Approximate values from a learned model for known or invented materials.

tellurium niobium germanium bismuth oxide glass (Nb/(Te+Nb+Ge+Bi) = 0.3, Ge/(Te+Nb+Ge+Bi) = 0.05, Bi/(Te+Nb+Ge+Bi) = 0.05) was studied in ML-r²SCAN with HSE06's shift (remark: a learned potential made the glass; this method failed a lab check), where its estimated Tauc gap equals 3.64 eV.